| Formula | Functional | Remark | Electron barrier from the first layer into the second [eV] |
|---|---|---|---|
| β-AlGaO3/β-AlIn0.5Ga0.5O3 heterojunction on a (001) β-Al1.5In0.5O3 substrate | an ML model of a dielectric-dependent hybrid + SOC | this method failed a lab check | -0.76 |